Machine-learning estimates, not calculations

| Compound | System | Functional | Binding energy of the complex (energy cost of separating the pair) for Mg_Ga^{-} + Cu_i^{2+} → (Mg_Ga-Cu_i)^{+} [eV] |
|---|---|---|---|
| GaN (gallium(III) nitride) | complex formed by Cu at an interstitial site and a Mg-for-Ga substitution | surrogate HSE | 1.43 |